a-SiO2/(Sr,V)O_x/a-HfO2 (Sr:V = 75:25 in the interlayer) / ML-r²SCAN (remark: a learned potential made the glass; this method failed a lab check; the HfO2 is largely crystalline) / V_th shift: -0.917 V
CaMg6Nb3Ga2Ag3 (P-3m1) / ML-r²SCAN / formation enthalpy: -0.11 eV atom⁻¹
R3c ZnSnO3(11-20) on P-3m1 CaMg2Sb2(0001) / ML-r2SCAN+rVV10 with HSE06 band edges / valence-band edge of ZnSnO3 above that of CaMg2Sb2: -3.15 eV
InTaO4 (P2/c), Sn_Ta, in the growth limit that most favours this defect / ML-r2SCAN with HSE06 band edges (remark: further charges may be stable) / E_form (E_F at midgap): 0.41 eV
Ba3V7Ge2O21 (P21/m), absolute temperature 300 K / ML-r2SCAN+U / lattice thermal conductivity without isotope scattering: 1.72 W m⁻¹ K⁻¹
Zn3Sb2Se6 (I-43m), (310) face / ML-r2SCAN+rVV10 / surface energy per unit area: 0.52 J m-2
NaInSe2(10-14) contacted by Na(100) / ML-r2SCAN+rVV10 with HSE06 band edges (remark: this method failed a lab check) / φ_Bn: -0.18 eV
MnZrO3 (R-3), (0001) face / ML-r²SCAN / E_vac − E_VBM: 4.53 eV